Formula	Symmetry	System	Theory	Remark	Transition level above valence band (+1/0) [eV]
orthorhombic palladium tetrafluoride	Fdd2	O at the F position (OF)	ML-DFT-HSE06	further charges may be stable	0.2
Al4C3	R-3m	interstitial Al	ML-r2SCAN with HSE06 band edges	further charges may be stable	2.2
Ca6HfO8	Fm-3m	Nb on Hf's site	ML-DFT-HSE06	further charges may be stable	4.3
orthorhombic HgCdS2	Pna21	Sb at the Cd position (SbCd)	ML-DFT-HSE06	further charges may be stable	1.4